Surrogate-model predictions

ML-r2SCAN+rVV10 gives a P-6m2 WC(10-11)/Fddd TiGe2(111) junction an ideal work of separation of 3.3 J m⁻².

ML-r2SCAN+rVV10 predicts that Sb(0001) on a SrMoO4(112) substrate (remark: this method failed a lab check: a work of adhesion's change between two substrates) has an ideal work of separation of 0.3 J m⁻².